Within ML-r2SCAN meta-GGA, Ra₂NaScO₄ (radium sodium scandium oxide) (P4/mmm, tetragonal) is found to have a hole eff. mass of 1.95 m₀. the Nb-Ti compound Nb₄Ti₅ (R-3, rhombohedral) was studied in ML-r2SCAN meta-GGA, where its incompressibility equals 132 GPa. Within ML-r2SCAN meta-GGA, thorium oxide (Fddd, orthorhombic) (temperature: 300) is found to have an isotropic average of the lattice thermal conductivity tensor at room temperature without isotopic disorder (phonon Boltzmann equation, r2SCAN meta-GGA) of 10.2 W/(m K). a tetragonal Ba₂ZrS₄(001)/cubic ZnTe(100) heterostructure, lattice match 2 was studied in ML-r2SCAN+rVV10 with HSE06 band edges, where its valence band offset (Ba₂ZrS₄ relative to ZnTe) equals -1.47 eV. a CuSc/a-ZrO₂ gate stack was studied in ML-r2SCAN meta-GGA (remark: a learned potential made the glass; this method failed a lab check), where its gate electrode EWF equals 3.60 eV. Within ML-r2SCAN meta-GGA, a-Si₀.₅₈Sc₀.₁₈Al₀.₁₆Ti₀.₀₈OxNy (N/(N+O) = 0.25) (remark: a learned potential made the glass) is found to have a formation energy E_f of -2.57 eV per atom. Within ML-r2SCAN meta-GGA, Ca23Np8Pd2Se2O38 (P21) is found to have an incompressibility of 107 GPa. Within ML-DD-RSH-CAM, Li on Ca's site in Ca2Bi2O2Se3 (C2/m) (remark: further charges may be stable) is found to have a (0/−1) charge transition level above the VBM of 0.00 eV. the Zr-Mn-Al compound ZrMnAl (Amm2, orthorhombic) was studied in ML-r2SCAN meta-GGA, where its intrinsic resistivity at 300 K equals 116 μΩ-cm. a-Si₀.₈₃Ti₀.₁₇OxNy (N/(N+O) = 0.29) was studied in an ML model of a learned potential, where its density ρ equals 2.67 g/cc. Within ML-HSE06 + SOC, the junction between AlGaAs (Al fraction 0.5625) and GaPSb (Sb fraction 0.0625) (substrate: InP(001)) (remark: this method failed a lab check) is found to have a conduction band offset (GaP₀.₉₃₇₅Sb₀.₀₆₂₅ relative to Al₀.₅₆₂₅Ga₀.₄₃₇₅As) of -0.36 eV. the (211) STe₃ surface (P4/mmm, tetragonal) was studied in ML-r2SCAN+rVV10, where its specific surface energy equals 0.23 J/m^2. an amorphous SiO₂–HfO₂ dielectric stack incorporating a layer of Ta–V–O with cation fractions of 75% Ta and 25% V was studied in ML-r2SCAN meta-GGA (remark: a learned potential made the glass; this method failed a lab check; the HfO2 is largely crystalline), where its Vth shift equals -0.285 V. Mg₂Sc₂CrIr₂Rh (Pc, monoclinic) was studied in ML-HSE06 hybrid DFT, where its predicted band gap Eg equals 0.00 eV. Within ML-r2SCAN+U+rVV10, KBiCo₂Br₈ (potassium bismuth cobalt bromide) (R-3, rhombohedral) is found to have a formation energy per atom of -0.86 eV per atom. KLaCd2Te4 (P-3m1) was studied in ML-r2SCAN meta-GGA, where its ion-clamped dielectric constant (r²SCAN) equals 6.49.